Estimates only: a machine-learned model predicted what each named method would give, and no value below is a calculation or measurement. Some random noise has been added.

The ML-estimated HSE06 pair binding energy for monolayer WSe2 containing substitutional Be on the W site and the Br_Se substitutional defect as nearest neighbours (remark: all defects neutral) is about 2.87 eV.
Within ML-estimated HSE06, the pair binding energy for zircon, ZrSiO4 containing a single Mn interstitial and the Cl interstitial as nearest neighbours (remark: all defects neutral) comes to 4.49 eV.
We report the ML-estimated HSE06 neutral-state binding energy for zinc-blende ZnS containing a single Pd atom replacing Zn and P on the S sublattice as nearest neighbours as about 3.71 eV.
Turning to Pt at an interstitial site immediately neighbouring Sn occupying one Ca site in fluorite CaF2, the ML-estimated HSE06 association energy (energy released on pairing, with all species neutral) amounts to about 1.7 eV.
ML-estimated HSE06 | a pair of adjacent defects in zinc-blende GaAs comprising Sc at a site normally held by Ga and the V_As defect | binding energy (neutral pair relative to its separate neutral parts, positive if bound) | 1.7 eV
